Neural-network predictions for possibly hypothetical materials

| compound | symmetry | method | result |
|---|---|---|---|
| La3Si2Ag3Rh3 | R3m | ML-r2SCAN meta-GGA | volumetric mass density 8.05 g/cm3 |
| KRbNdTaO5 | P4/nmm | ML-r2SCAN meta-GGA | in-plane (ab) electron effective mass 0.58 m_e |
| LaBS3 | P21/m | ML-r2SCAN meta-GGA | upper limit of the phonon spectrum 948 cm^-1 |
| HgInCl2F | P21/m | ML-r²SCAN+rVV10 shifted to the HSE06 gap | real part of the complex refractive index at 589 nm 2.19 |